* β-AlGaO₃–β-AlₓIn₁₋ₓGaO₃ (x = 0.5) heterointerface, pseudomorphic on β-Al₁.₂₅Ga₀.₇₅O₃(2̄01): an ML model of a dielectric-dependent hybrid + spin-orbit coupling (remark: this method failed a lab check) CBO (β-Al₀.₅In₀.₅GaO₃ relative to β-AlGaO₃) -0.95 eV
* Ba₄Ta₂Cd₂O₁₂ in #38: ML-r²SCAN+rVV10, from the Fermi surface ⟨ħω_p⟩ 1.62 eV
* Mn₃La₄Si₁₂Te₆Se₁₀ in #65: ML-r²SCAN+rVV10 formation energy -0.81 eV/atom
* Bi₆InSbTe₉S in #15: ML-r²SCAN+rVV10 bulk elastic modulus 32.2 GPa